Estimated by a model fitted to DFT

Task: estimate the ML-predicted HSE06 result for a vacant O site adjacent to a single B atom replacing Al in theta-Al2O3 (space group C2/m) (remark: shallow levels aren't counted).
Answer: transition level for +2/0 relative to the VBM 3.83 eV

Task: estimate the surrogate HSE06 result for the Zn_Ge substitutional defect and one As atom in place of a host Ge atom on neighbouring sites in germanium.
Answer: binding energy (positive if they attract) (As_Ge(+1) + Zn_Ge(-2) → As_Ge–Zn_Ge(-1)) 0.87 eV